Surrogate-model predictions

- α-Al2O3 (R-3c), nearest-neighbor pair of a nickel interstitial and an oxygen vacancy: ML-HSE06 reaction energy gain for v_O(+2) + Ni_i(+2) → v_O–Ni_i(+4) -1.25 eV
- zinc-blende GaP (F-43m), selenium in place of one phosphorus atom next to a copper atom at an interstitial site: ML-HSE06 complex binding energy, Se_P(+1) + Cu_i(+1) → Se_P–Cu_i(+2) -0.36 eV
- 4H-SiC (P63mc), Au_C-F_C complex: ML-predicted HSE06 defect-pair binding energy for Au_C(-1) + F_C(+1) → Au_C–F_C(0) 2.27 eV
- monoclinic HfO2 (P21/c), first-neighbour pair formed by Mo at a site normally held by Hf and B substituting for Hf: surrogate HSE06 binding energy (positive if they attract) (B_Hf(-1) + Mo_Hf(+1) → B_Hf–Mo_Hf(0)) 0.64 eV
- diamond, Mn interstitial beside B substituting for C: ML-HSE06 binding energy with pair and constituents neutral 5.64 eV
- wurtzite AlN, one N atom in an interstitial position and an extra C atom between lattice sites on neighbouring sites: ML-estimated HSE06 binding energy (positive if they attract) (C_i(0) + N_i(0) → C_i–N_i(0)) 2.58 eV
- bulk hexagonal BN, Sn_B-Sr_B complex: ML-HSE06 fixed-charge binding energy for Sn_B(+1) + Sr_B(-1) → Sn_B–Sr_B(0) 1.49 eV
- Hf0.5Zr0.5O2 in hafnia's polar orthorhombic form, with Hf and Zr in alternate (001) planes, Lu_Hf-N_O complex: ML-HSE06 binding energy associated with Lu_Hf(-1) + N_O(+4) → Lu_Hf–N_O(+3) 0.89 eV
- silicon, substitutional antimony on the silicon sublattice next to a chromium interstitial: surrogate HSE06 binding energy (positive if they attract) (between neutral defects) 0.08 eV
- zinc-blende GaAs, As replacing a Ga atom next to a F interstitial: ML-predicted HSE06 charge-conserving binding energy for As_Ga(0) + F_i(-1) → As_Ga–F_i(-1) 0.35 eV
- monoclinic ZrO2, nearest-neighbor pair of a Zn_Zr substitution and a Ca atom occupying a Zr site: ML-HSE06 fixed-charge binding energy (q = -2) 1.14 eV
- zircon (ZrSiO4), 1NN complex of a single H interstitial with the K-on-Zr substitution: estimated HSE06 Fermi-level-dependent binding energy at mid-gap 1.73 eV
- wurtzite ZnO, Re_Zn-V_O pair: estimated HSE06 stabilization energy of the pair in Re_Zn(+1) + v_O(0) → Re_Zn–v_O(+1) 0.19 eV
- wurtzite GaN (P63mc), Cu_Ga-P_N complex: ML-HSE06 binding energy (positive if they attract) (Fermi level at mid-gap) 0.8 eV
- β-Ga2O3, Zn on Ga's site next to interstitial Ni: ML-HSE06 binding energy of the pair in charge state +2 0.55 eV
- rutile TiO2, Zn on the Ti sublattice next to substitutional Nb on the Ti site: surrogate HSE06 binding energy (attraction positive) for Nb_Ti(+1) + Zn_Ti(+1) → Nb_Ti–Zn_Ti(+2) 0.1 eV
- A-type La2O3, one I atom in place of a host O atom directly beside a single Zr atom replacing La: ML-estimated HSE06 binding energy (positive if they attract) (I_O(+1) + Zr_La(+1) → I_O–Zr_La(+2)) 0.69 eV
- bixbyite In2O3, nearest-neighbor pair of a H atom at an interstitial site and Be on the In site: ML-HSE06 binding energy when E_F lies at the conduction band's bottom 1.11 eV